| Formula | Space group | Functional | Result |
|---|---|---|---|
| AcYB2O6(20-21) slab | No. 174 | ML-r²SCAN | IP 5.6 eV |
| La2IrPd3Al4 | No. 115 | ML-r²SCAN | predicted electronic band gap 0.0 eV |